# Approximate values from a learned model for known or invented materials (not simulated directly)

formula  symmetry  case  method  remark  result
Sr3La2O6  I4/mmm  (100) surface  ML-r2SCAN meta-GGA  -  ionization energy 3.8 eV
Zr₂CO₆  P-1  -  ML-r²SCAN+rVV10  -  electron band mass 2.2 m_0
Mg6V6N11  C2/m  -  ML-r2SCAN meta-GGA  -  shear modulus of elasticity 167 GPa
BaAl2Si2O8  P-1  Al on Ba's site, in the growth that favours it most  ML-r²SCAN with HSE06 band edges  further charges may be stable  midgap formation energy 3.0 eV